Machine-learning estimates, not calculations

surrogate r²SCAN+rVV10 predicts that Fd-3m ZnAl<sub>2</sub>O<sub>4</sub>(100) covered by P4/nmm NdOBr(001) has a work of separation of 1.1 J/m².
surrogate r²SCAN+rVV10 predicts that I4/mmm TaNi<sub>2</sub>(001) covered by P-62m Pd<sub>2</sub>Ge(10-10) has a work of separation of 3.7 J/m².